Values estimated by a neural network for known or invented materials (not simulated directly)

With ML-r²SCAN+rVV10, we obtain for trigonal Ag2PtTm3 (P-3m1) a shear modulus μ of 35.6 GPa.

With ML-r²SCAN+rVV10, we obtain for rhombohedral In2BaAs2 (R-3m) a shear modulus μ of 30.6 GPa.

Calculations on rhombohedral MgLi6Te3O (R3m) with ML-r²SCAN yield a shear modulus μ of 19.6 GPa.

Calculations on hexagonal HfP (P63/mmc) with ML-r²SCAN yield a shear modulus μ of 90 GPa.

With ML-r²SCAN, we obtain for cubic Si2GeN4 (Fd-3m) a shear modulus μ of 223 GPa.

With ML-r²SCAN, we obtain for monoclinic Cu2F3 (C2/c) a shear modulus μ of 14.9 GPa.

Calculations on hexagonal Zr3C2Bi (P63/mmc) with ML-r²SCAN+rVV10 yield a shear modulus μ of 83 GPa.

Calculations on monoclinic Sn3CoY3 (C2/m) with ML-r²SCAN yield a shear modulus μ of 44.7 GPa.

With ML-r²SCAN, we obtain for orthorhombic PdAs2O6 (Pmna) a shear modulus μ of 16.1 GPa.

With ML-r²SCAN, we obtain for orthorhombic Ni2BaCa (Amm2) a shear modulus μ of 15.8 GPa.

With ML-r²SCAN, we obtain for cubic IrBe2Rh (Fm-3m) a shear modulus μ of 119 GPa.

With ML-r²SCAN, we obtain for rhombohedral Zr3CaP4 (R-3m) a shear modulus μ of 70 GPa.

With ML-r²SCAN, we obtain for Dy6Cu3Si2Ge4O24 (P-1) a shear modulus μ of 61 GPa.

With ML-r²SCAN+U, we obtain for K2Co9Tc4Te3O36 (Cm) a shear modulus μ of 38.3 GPa.

With ML-r²SCAN, we obtain for tetragonal NbPdSc (P4/nmm) a shear modulus μ of 41.6 GPa.

With ML-r²SCAN+rVV10, we obtain for trigonal SnIr3Ga2 (P-3m1) a shear modulus μ of 38.5 GPa.